Estimates from a network trained on simulations.

crystal, space group, functional, electron-phonon resistivity at 300 K [μΩ·cm]
TlBi2As2, P-421m, ML-DFT (r2SCAN), 98
SrY2AlZn, C2/m, ML-DFT (r2SCAN), 108
LiHf4Sn3Rh2, P3, ML-DFT (r2SCAN), 88
CoPt3Bi8, P2/m, ML-PBEsol + spin-orbit coupling, 23.3